compound; space group; case; method; remark; result
B3NO6; C2; temperature: 300; ML-r²SCAN; -; isotope-pure κph at room temperature, averaged over directions (BTE, r2SCAN) 5 W/m-K
interface between Co(0001) and B-terminated TaB2(0001); -; -; ML-r2SCAN+rVV10; this method failed a lab check; work of separation 4.1 J/m^2
a-S68Te25As7; -; -; ML-r2SCAN with HSE06's shift; "a learned potential made the glass; this method failed a lab check"; predicted Tauc band gap 1.2 eV
β-Al0.5In0.5GaO3/β-(Al0.625Ga0.375)2O3 heterojunction, pseudomorphic on β-Al0.75Ga1.25O3(−201); -; -; an ML model of a dielectric-dependent hybrid+SOC; this method failed a lab check; CBM of β-Al1.25Ga0.75O3 relative to β-Al0.5In0.5GaO3 1.1 eV
Sr3CoO3N3; P63/m; missing O atom; ML-r2SCAN with HSE06 band edges; further charges may be stable; (+/0) thermodynamic transition level above the valence band edge 1.4 eV
amorphous Si62K24Ni14 oxide; -; -; ML-r2SCAN+rVV10; a learned potential made the glass; E_form -2.8 eV atom⁻¹
Cs3AsF7; P4/mbm; -; ML-HSE; -; predicted bandgap 1.7 eV
HfFe2Ge2; Pbcm; (110) surface; ML-r²SCAN; -; workfunction 4.5 eV